These calculated values have been blurred a little, so none is exact.

With the approximate r2SCAN+rVV10 with HSE06 band edges functional, the conduction band offset Ec(Rh₂S₃) − Ec(As₂Se₃) for orthorhombic Rh₂S₃(010) deposited on monoclinic As₂Se₃(010) works out to -0.58 eV.
The predicted conduction band offset Ec(ScAlO₃) − Ec(NiWO₄) for Pnma ScAlO3(110) on P2/c NiWO4(010), using approximate r2SCAN+rVV10 with HSE06 band edges, is 2.3 eV.
Here the conduction band offset Ec(HfZrO₄) − Ec(Ca₂Ge) for monoclinic HfZrO₄(001) [ferroelectric hafnia (100)] deposited on orthorhombic Ca₂Ge(001) is given by approximate r2SCAN+rVV10 with HSE06 band edges as about 0.0 eV.
For monoclinic GaTe(201̄) deposited on orthorhombic Ba₃P₄(110), the conduction band offset Ec(GaTe) − Ec(Ba₃P₄) expected from approximate r2SCAN+rVV10 with HSE06 band edges is -0.8 eV.
As for orthorhombic Al₄CO₄(110) deposited on rhombohedral ZnTiO₃(0001), the conduction band offset Ec(Al₄CO₄) − Ec(ZnTiO₃) with approximate r2SCAN+rVV10 with HSE06 band edges comes out at about 1.30 eV.
The approximate r2SCAN+rVV10 with HSE06 band edges functional places the conduction band offset Ec(TlAgTe) − Ec(HfO₂) for Pnma TlAgTe(101) on Pca21 HfO2(210) at -2.35 eV.
Approximate r2SCAN+rVV10 with HSE06 band edges predicts the conduction band offset Ec(ScAlN₂) − Ec(TiNiSn) for orthorhombic ScAlN₂(010) [wurtzite (10-10)] deposited on cubic TiNiSn(110) to be about 1.5 eV.
The approximate r2SCAN+rVV10 with HSE06 band edges result for the conduction band offset Ec(SiC) − Ec(NaMgAs) of SiC(100) [F4̄3m] deposited on tetragonal NaMgAs(001) is about 1.2 eV.
